These calculated values have been blurred a little, so none is exact

formula, symmetry, system, method, remark, result
α-quartz SiO2, P3221, N on O's site next to a vacancy of O, approximate HSE06, N_O–v_O(+1) has rearranged away from the named sites, pair binding energy (positive = bound) for (N_O-V_O)^{1+} formed from N_O^{0} + V_O^{1+} 3.79 eV
monoclinic HfO2, P2_1/c, Cu_i-N_O pair, approximate HSE06, the host may rearrange around N_O–Cu_i(-2), trap depth E_c − E_t (0/2-) 0.12 eV
zircon-type HfSiO4, -, N_O-La_Hf pair, approximate HSE06, -, pair binding energy (positive = bound) for neutral pair from neutral constituents 1.68 eV
beta-Ga2O3, C2/m, F on O's site next to S on O's site, approximate HSE06, the host may rearrange around F_O–S_O(+5); F_O–S_O(+5) may not be converged; S_O(+4) may not be converged; the host may rearrange around S_O(+4), pair binding energy (positive = bound) for (F_O-S_O)^{5+} formed from F_O^{1+} + S_O^{4+} -0.56 eV
θ-Al2O3, C2/m, "vacancy-assisted diffusion of substitutional Si on Al sites, charge state -2", approximate HSE06, -, migration barrier along [0 1 0] 3.17 eV
α-quartz GeO2, P3_121, V_O, approximate HSE06, at or just beyond a band edge in HSE06, trap level E_t − E_v (0/1-) 5.7 eV
GaP, -, H_i-Si_Ga pair, approximate HSE06, -, pair binding energy (positive = bound) for neutral pair from neutral constituents 1.97 eV
cubic Y2O3, Ia-3, Zr_Y-Ge_Y pair, approximate HSE06, -, trap level E_t − E_v (2+/0) 3.23 eV
m-ZrO2, -, V_O-Ga_Zr pair, approximate HSE06, -, pair binding energy (positive = bound) for (Ga_Zr-V_O)^{2+} formed from Ga_Zr^{0} + V_O^{2+} 1.04 eV
HfZrO4, Pc, "Ta_Hf-Al_Hf pair, an ordered alloy", approximate HSE06, the host may rearrange around Al_Hf–Ta_Hf(+2), trap level E_t − E_v (2+/1+) -0.08 eV
4H-SiC, P63mc, F on C's site next to interstitial F, approximate HSE06, -, trap level E_t − E_v (2+/1+) 2.92 eV
CuAu-I ordered InGaAs2, -, "V_In-Si_Ga pair, an ordered alloy", approximate HSE06, Si_Ga–v_In(-1) can rearrange into a lower defect; Si_Ga–v_In can rearrange into a lower defect; v_In can rearrange into a lower defect, pair binding energy (positive = bound) for (Si_Ga-V_In)^{1-} formed from Si_Ga^{1+} + V_In^{2-} 0.5 eV